ML estimates for materials that may not exist (not first-principles results):

Compound	Space group	Theory	Remark	Result
C<sub>13</sub>H<sub>19</sub>NO<sub>4</sub>S	P2<sub>1</sub>	ML-r2SCAN+rVV10	-	estimated band gap 4.34 eV
Pt<sub>35</sub>HgS<sub>36</sub>	Pmmm	ML-DFT-r2SCAN	-	mean lattice thermal conductivity with one isotope of each element at 300 K by the Boltzmann equation in r2SCAN 24.7 W/(m K)
glassy Sb<sub>0.32</sub>P<sub>0.22</sub>Se<sub>0.3</sub>S<sub>0.16</sub>	-	ML-DFT-r2SCAN	a learned potential made the glass	static dielectric constant 23.2
CoMg on amorphous HfO2 with 2 O/nm² between them	-	ML-DFT-r2SCAN	a learned potential made the glass; this method failed a lab check	effective work function 3.47 eV